Estimates, from a fitted model

# ML-estimated band gap [electron volts]; ML-estimated volume modulus [GPa]
K2H4IrS6 (#139) | 2.21 16.8
SmBi(TiO3)3 | 3.06 148
Mn0.05Ru0.95S1.95 | 1.30 186
Dy2SrNiO5 | 2.53 142
DyMg2Ga2AgSe7 | 2.20 47.5
Cu1.53Ni0.47O | 2.22 115
Ba3Sn0.34Bi2.66Se8 | 0.84 38.6
Li3InSe3 | 2.82 30.7
MgPt2O6 | 1.71 201
Al0.918Cr0.102In1.96Ga1.02P4 | 2.00 77
HoSCl | 3.69 36.9
Dy2.92Sm0.08Al0.5SiS7 | 2.57 74
CdFeIO2 | 2.22 57
Gd2SiB2O8 | 6.92 165
Sn2SbS1.48Se0.52I3 | 1.55 20.6
La(FeN)2 | 0.58 137